Rough figures, taken from calculations and perturbed at random

approximate r2SCAN run on zinc-blende ZnTe, Si on Zn moving with a neighbouring V_Zn in the 0 charge state finished: rate-limiting migration barrier (in all three dimensions) = 1.98 eV
approximate HSE06 run on 2H-WSe2, vacancy left by a missing W atom as a nearest neighbour of an empty Se lattice site finished: charge-neutral pair binding energy = 1.72 eV
approximate HSE06 run on A-La2O3, Ge on the La sublattice next to a single O vacancy finished: complex binding energy, Ge_La(+1) + v_O(+2) → Ge_La–v_O(+3) = 0.61 eV
approximate r2SCAN run on TaN, Ag_Ta bound to a nearest-neighbour Ta vacancy, WC-type finished: long-range migration barrier (within the (0 0 1) plane) = 2.72 eV
approximate HSE06 run on zinc-blende InP (F-43m), S_P-Si_In pair finished: binding energy when E_F lies at the valence band's top = -0.65 eV
approximate HSE06 run on polar orthorhombic HfO2, first-neighbour pair formed by C occupying one O site and Ta on the Hf sublattice (remark: some electrons of C_O–Ta_Hf(-5) may be the host's own; C_O–Ta_Hf(-5) may not be converged; some electrons of C_O–Ta_Hf(-7) may be the host's own; C_O–Ta_Hf(-7) may not be converged) finished: ε(-5/-7) above the valence band maximum = 5.83 eV
approximate HSE06 run on HfZrO4 (Pc), Ta on the Hf sublattice and the Mg-on-Hf substitution side by side, an ordered alloy (remark: some electrons of Mg_Hf–Ta_Hf(-5) may be the host's own; Mg_Hf–Ta_Hf(-5) may not be converged) finished: -2/-5 ionization level above the VBM = 5.22 eV
approximate HSE06 run on α-quartz SiO2 (P3221), Si vacancy (remark: the host may rearrange around v_Si(-2)) finished: transition level above valence band (0/-2) = 4.41 eV